Estimated by a model fitted to DFT

Calculations on Pnnm In4Se3(010) on I-42d MgGeAs2(001) with ML-r²SCAN+rVV10 yield an ideal work of separation of 0.57 J m-2.
With ML-r²SCAN+rVV10, we obtain for ZnO (0001)A [P6_3mc] covered by Sc2C (0001) [P-3m1] (remark: this method failed a lab check: work of separation) an ideal work of separation of 5.5 J m-2.
With ML-r²SCAN+rVV10, we obtain for Fm-3m SrF2(110) on Ibam SiS2(010) an ideal work of separation of 0.22 J m-2.
Calculations on YSi (111) [Cmcm] covered by ErMg (100) [Pm-3m] with ML-r²SCAN+rVV10 yield an ideal work of separation of 2.13 J m-2.
With ML-r²SCAN+rVV10, we obtain for Bi2O2Se (103) [I4/mmm] covered by Sb2Se3 (101) [Pnma] an ideal work of separation of 0.47 J m-2.
With ML-r²SCAN+rVV10, we obtain for AgAlTe2 (101) [I-42d] covered by Er (0001) [P6_3/mmc] (remark: this method failed a lab check: work of separation) an ideal work of separation of 2 J m-2.
Calculations on a Cu (111) coating on Li2O (111) (antifluorite structure) with ML-r²SCAN+rVV10 (remark: this method failed a lab check: a work of adhesion's change between two substrates) yield an ideal work of separation of 0.63 J m-2.
With ML-r²SCAN+rVV10, we obtain for Fddd RuAl2(001) on Pnma SnS(100) an ideal work of separation of 1.07 J m-2.
Calculations on BaS (100) [Fm-3m] covered by MnPt (001) [P4/mmm] with ML-r²SCAN+rVV10 (remark: this method failed a lab check: work of separation) yield an ideal work of separation of 1.04 J m-2.
With ML-r²SCAN+rVV10, we obtain for LaPb3 (100) [Pm-3m] covered by TaTe2 (20-1) [C2/m] an ideal work of separation of 1.17 J m-2.
Calculations on YNi2 (110) [Fd-3m] covered by TaAs (001) [I4_1md] with ML-r²SCAN+rVV10 yield an ideal work of separation of 4.6 J m-2.
With ML-r²SCAN+rVV10, we obtain for Zr3AlN (001) [Cmcm] covered by YB6 (111) [Pm-3m] an ideal work of separation of 2.49 J m-2.
With ML-r²SCAN+rVV10, we obtain for C2/m AlNbO4(001) on Pmn21 AgCu2PS4(010) an ideal work of separation of 0.33 J m-2.
Calculations on NbRh3 (111) [Pm-3m] covered by YB2 (10-11) [P6/mmm] with ML-r²SCAN+rVV10 yield an ideal work of separation of 3.82 J m-2.
With ML-r²SCAN+rVV10, we obtain for Pm-3m BaMoO3(100) on P-6m2 WC(10-10) an ideal work of separation of 3.16 J m-2.
Calculations on a Ba (110) coating on Si-terminated Ti3SiC2 (0001) (312 MAX structure) with ML-r²SCAN+rVV10 (remark: this method has passed no lab check, and failed one on pairs that react) yield an ideal work of separation of 2.35 J m-2.
Calculations on Bi12GeO20 (110) [I23] covered by GeS (100) [Pnma] with ML-r²SCAN+rVV10 yield an ideal work of separation of 0.35 J m-2.
Calculations on Fm-3m AcH2(110) on P21/m TiS3(001) with ML-r²SCAN+rVV10 (remark: this method failed a lab check: work of separation) yield an ideal work of separation of 1.77 J m-2.
With ML-r²SCAN+rVV10, we obtain for F-43m ZnS(110) on Pnma LaRhO3(100) an ideal work of separation of 1.69 J m-2.
With ML-r²SCAN+rVV10, we obtain for Ni3B (010) [Pnma] covered by NiSi (011) [Pnma] an ideal work of separation of 4.52 J m-2.
With ML-r²SCAN+rVV10, we obtain for Ge (111) [Fd-3m] covered by K2SnCl6 (110) [Fm-3m] an ideal work of separation of 0.39 J m-2.
With ML-r²SCAN+rVV10, we obtain for I-42m Zr3GeO8(001) on Fm-3m PrN(100) an ideal work of separation of 1.84 J m-2.
With ML-r²SCAN+rVV10, we obtain for a Sc (0001) coating on ZrO2-terminated BaZrO3 (001) (cubic perovskite structure) (remark: this method failed a lab check: a work of adhesion's change between two substrates) an ideal work of separation of 1.83 J m-2.
Calculations on ErMg (100) [Pm-3m] covered by PdGe (011) [Pnma] with ML-r²SCAN+rVV10 yield an ideal work of separation of 3.25 J m-2.
With ML-r²SCAN+rVV10, we obtain for CaMg2Bi2 (0001) [P-3m1] covered by RuAl2 (001) [Fddd] an ideal work of separation of 1.6 J m-2.
With ML-r²SCAN+rVV10, we obtain for SiTe2 (10-10) [P-3m1] covered by PtTe (0001) [R-3m] an ideal work of separation of 0.33 J m-2.
Calculations on PdTe (10-10) [P6_3/mmc] covered by NbAs2 (20-1) [C2/m] with ML-r²SCAN+rVV10 yield an ideal work of separation of 0.93 J m-2.
With ML-r²SCAN+rVV10, we obtain for Ga (100) [Cmce] covered by PdSb2 (111) [Pa-3] an ideal work of separation of 2.12 J m-2.
With ML-r²SCAN+rVV10, we obtain for CoSn2 (110) [I4/mcm] covered by YbIn (111) [Pm-3m] an ideal work of separation of 2.57 J m-2.
With ML-r²SCAN+rVV10, we obtain for Ti (0001) [P6_3/mmc] covered by PtTe (0001) [R-3m] an ideal work of separation of 2.48 J m-2.
With ML-r²SCAN+rVV10, we obtain for Ce(111) on Ta-ended Ta2B(001) (CuAl2 structure) (remark: this method has passed no lab check, and failed one on pairs that react) an ideal work of separation of 3.13 J m-2.
Calculations on Si (111) [Fd-3m] covered by TaN (11-20) [P-6m2] with ML-r²SCAN+rVV10 (remark: this method failed a lab check: work of separation) yield an ideal work of separation of 2.99 J m-2.